Al2 Ca1 S2 Se2 (Cccm, no. 66) by ML-r²SCAN+rVV10 → formation energy -1.5 eV per atom